Surrogate-model predictions

When a film of ThCu$_2$P$_2$(0001) on SiS$_2$(100) is calculated with estimated r2SCAN+rVV10, the work of separation is 0.27 J/m2. When a film of NiS(02$\bar{2}$1) on monoclinic BiVO$_4$(11$\bar{1}$) is calculated with estimated r2SCAN+rVV10 (remark: this method failed a lab check: work of separation), the work of separation is 0.47 J/m2. We ran estimated r2SCAN+rVV10 on a film of KI(110) on ferroelectric orthorhombic HfO$_2$(100) and found that its work of separation is 0.42 J/m2. When a film of PtSn$_2$(110) on Sm$_2$O$_2$S(01$\bar{1}$1) is calculated with estimated r2SCAN+rVV10 (remark: this method failed a lab check: work of separation), the work of separation is 0.58 J/m2. We ran estimated r2SCAN+rVV10 on a film of cubic SrZrO$_3$(110) on hexagonal CdS(11$\bar{2}$0) and found that its work of separation is 0.69 J/m2. When P63/mmc ZrNi3(0001) on P-3m1 Sc2C(0001) is calculated with estimated r2SCAN+rVV10, the work of separation is 3.35 J/m2. When Be(0001) on SrMoO$_4$(112) is calculated with estimated r2SCAN+rVV10 (remark: this method failed a lab check: a work of adhesion's change between two substrates), the work of separation is 0.8 J/m2. We ran estimated r2SCAN+rVV10 on a film of NbIr$_3$(100) on CuAu$_3$(110) and found that its work of separation is 3.7 J/m2. We ran estimated r2SCAN+rVV10 on a film of TiSb$_2$(101) on Mo(100) and found that its work of separation is 3.59 J/m2. When Mg(0001) on AlF$_3$(11$\bar{2}$0) is calculated with estimated r2SCAN+rVV10 (remark: this method failed a lab check: a work of adhesion's change between two substrates), the work of separation is 0.44 J/m2. When a film of CoF$_2$(101) on SnO$_2$(100) is calculated with estimated r2SCAN+rVV10, the work of separation is 1.56 J/m2. We ran estimated r2SCAN+rVV10 on a film of NdCd(100) on CaHCl(001) (remark: this method failed a lab check: work of separation) and found that its work of separation is 0.87 J/m2. When a film of IrGe$_4$(10$\bar{1}$1) on ZrRu(110) is calculated with estimated r2SCAN+rVV10, the work of separation is 3.23 J/m2. We ran estimated r2SCAN+rVV10 on a film of YB$_2$(10$\bar{1}$1) on LaRh$_2$(111) and found that its work of separation is 2.85 J/m2. We ran estimated r2SCAN+rVV10 on a film of LaAsTe(101) on SnF$_3$(100) and found that its work of separation is 0.48 J/m2. We ran estimated r2SCAN+rVV10 on Ni(111) on LaAlO$_3$(11$\bar{2}$0) (remark: this method failed a lab check: a work of adhesion's change between two substrates) and found that its work of separation is 1.45 J/m2. When P63/mmc Nb2AlC(0001) on Pmn21 Cu2MgSiSe4(110) is calculated with estimated r2SCAN+rVV10 (remark: this method failed a lab check: work of separation), the work of separation is 2.44 J/m2. When a film of CrB$_4$(001) on Sr$_3$P$_2$O$_8$(0001) is calculated with estimated r2SCAN+rVV10 (remark: this method failed a lab check: work of separation), the work of separation is 1.16 J/m2. We ran estimated r2SCAN+rVV10 on a film of CoGa(110) on bcc W(111) and found that its work of separation is 4.08 J/m2. We ran estimated r2SCAN+rVV10 on Ti(0001) on Ta$_2$C(01$\bar{1}$2) (remark: this method has passed no lab check, and failed one on pairs that react) and found that its work of separation is 4.39 J/m2. When a film of TaSi$_2$(10$\bar{1}$1) on Ta$_5$Si$_3$(110) is calculated with estimated r2SCAN+rVV10, the work of separation is 4.4 J/m2. When a film of NiSi$_2$(111) on Cu$_2$O(111) is calculated with estimated r2SCAN+rVV10 (remark: this method failed a lab check: work of separation), the work of separation is 2.06 J/m2. We ran estimated r2SCAN+rVV10 on a film of CoSi$_2$(111) on Nd$_2$O$_3$(0001) (remark: this method failed a lab check: work of separation) and found that its work of separation is 1.76 J/m2. We ran estimated r2SCAN+rVV10 on a film of ZrN(100) on ThOSe(001) (remark: this method failed a lab check: work of separation) and found that its work of separation is 1.02 J/m2. We ran estimated r2SCAN+rVV10 on a film of LaSe(100) on HfTe$_3$(001) and found that its work of separation is 1.47 J/m2. When a film of FeNi$_3$(100) on LaTe(100) is calculated with estimated r2SCAN+rVV10, the work of separation is 2.15 J/m2. When a film of Th(110) on Ir(111) is calculated with estimated r2SCAN+rVV10, the work of separation is 4.71 J/m2. We ran estimated r2SCAN+rVV10 on a film of V$_5$Si$_3$(110) on Ta$_2$N(0001) and found that its work of separation is 5.15 J/m2. We ran estimated r2SCAN+rVV10 on a film of cubic CsPbBr$_3$(100) on BaZrO$_3$(100) and found that its work of separation is 1.05 J/m2. When Pm-3m TiRu(100) on I41/a BaMoO4(001) is calculated with estimated r2SCAN+rVV10 (remark: this method failed a lab check: work of separation), the work of separation is 2.34 J/m2. When Fm-3m Cu(110) on C2/c CaGa4O7(110) is calculated with estimated r2SCAN+rVV10 (remark: this method failed a lab check: work of separation), the work of separation is 1.61 J/m2. When P63/mmc InSe(0001) on R-3m KNdTe2(10-11) is calculated with estimated r2SCAN+rVV10, the work of separation is 0.18 J/m2.